According to ML-r2SCAN+rVV10, triclinic Ge26Na31BiO3 (space group P1, #1) has a formation enthalpy of -0.39 eV/atom.
At the ML-DFT (r2SCAN) level, trigonal YbSnSeO6 (space group P312, #149) shows a formation enthalpy of -1.76 eV/atom.
At the ML-DFT (r2SCAN) level, CaAcIn2 (space group Fm-3m) shows a formation enthalpy of -0.57 eV/atom.
According to ML-DFT-PBEsol, orthorhombic Y3HfN4 (space group Cmmm, #65) has a formation enthalpy of -1.90 eV/atom.
At the ML-r2SCAN+U+rVV10 level, Fe8O9(OLi)6 (space group Im-3m) shows a formation enthalpy of -1.85 eV/atom.
At the ML-DFT (r2SCAN) level, trigonal La2YZr3N6 (space group P-3m1, #164) shows a formation enthalpy of -1.80 eV/atom.
At the ML-DFT (r2SCAN) level, monoclinic GaCl3 (gallium chloride) (space group C2/m, #12) shows a formation enthalpy of -1.36 eV/atom.
According to ML-DFT-PBEsol, monoclinic ScTiAs2S3 (space group Cm, #8) has a formation enthalpy of -1.14 eV/atom.